Machine-learning estimates, not calculations

| compound | system | method | remark | transition level for +2/+1 relative to the VBM [eV] |
|---|---|---|---|---|
| monoclinic ZrO2 | substitutional F on the O site and Ba substituting for Zr on neighbouring sites | ML-estimated HSE06 | shallow levels aren't counted | 0.51 |